Estimated by a model fitted to DFT

With ML-predicted r2SCAN, we obtain for Sb migration by the vacancy mechanism in Al2O3 [C2/m] (θ-phase, on Al's site, paired with a vacancy of Al, charge -1) a migration barrier of 3.07 eV. Calculations on Pd_i migration in rutile SnO2 (3+ charge state) with surrogate HSE06 yield a migration barrier of 0.88 eV. With surrogate r2SCAN, we obtain for C_i migration in wurtzite BeO (4+ charge state) a migration barrier of 2.5 eV. Calculations on P migration by the interstitial mechanism in Ge [Fd-3m] (diamond-cubic, charge 0) with surrogate HSE06 yield a migration barrier of 0.41 eV. Calculations on Y_i migration in wurtzite GaN (1+ charge state) with ML-predicted HSE06 yield a migration barrier of 1.76 eV. With ML-r2SCAN, we obtain for diffusion of O-site Br via O vacancies in α-quartz SiO2 (3+ charge state) a migration barrier of 3.65 eV. With surrogate r2SCAN, we obtain for Mo_i migration in rhombohedral LaAlO3 (3+ charge state) a migration barrier of 2.16 eV. With surrogate r2SCAN, we obtain for diffusion of B-site Cd via B vacancies in zinc blende BN (4- charge state) a migration barrier of 3.24 eV.